ML-r2SCAN gives Cu16Ga8Hf3Sc9 [C2/m] an elastic modulus c66 of 69.8 GPa.
ML-r²SCAN+rVV10 with HSE06 band edges predicts that hexagonal Co(10-10)/tetragonal MgAs4(103) (remark: this method failed a lab check) has an EF − Ev at the interface of 0.62 eV.
ML-r2SCAN gives Ca4In10Si4Sn2Zn [Ima2] a predicted Eg (with SOC) of 0.00 eV.
ML-r2SCAN predicts that RhSBr [P21/c] has a κph,min of 0.590 W/mK.
ML-PBEsol gives AlBe2Ge9 [P63/mcm] a ρ of 4.83 g/cm3.
ML-r2SCAN gives Cr7Ge29In5La6Re28 [R3m] an energy gain of the FM state over the most stable alternative spin configuration of -19 meV per magnetic atom.
ML-r2SCAN predicts that Co2Ga2Ir2MnZn [P2/m] has an imaginary permittivity ε″ at 633 nm of 21.2.
ML-r2SCAN gives F5GdSr [C2/c] a hydrostatic bulk modulus of 88 GPa.
ML-r2SCAN predicts that N14P8Zn [Cmcm] has a predicted hydrostatic deformation potential of the gap (dE_g/dlnV) of -3.06 eV.
ML-r²SCAN+D4 gives C6N6O3 [P63/m] a ρ of 1.60 g/cm3.
ML-r2SCAN gives Cr3S6Tl2 [Pbcm] a Poisson's ratio σ of 0.268.
ML-r2SCAN predicts that KI2F16 [Pbca] (at 300 K) has a median phonon lifetime (heat-carrying modes) of 3.88 ps.
ML-r²SCAN+rVV10 predicts that Ag2Cu2Se6Sr [Cm] has an imaginary permittivity ε″ at 633 nm of 8.2.
ML-r2SCAN gives Fe2Ni3Sn [Cmmm] a magnetisation μ0M of 1.116 T.
ML-HSE06 gives InRb3Sb2 [Ibam] a predicted minimum vertical band gap in the presence of SOC of 1.07 eV.
ML-r²SCAN+U predicts that Sr6Ni5Pb4F30 [P61] has a highest magnetic moment on any atom of 1.74 μB.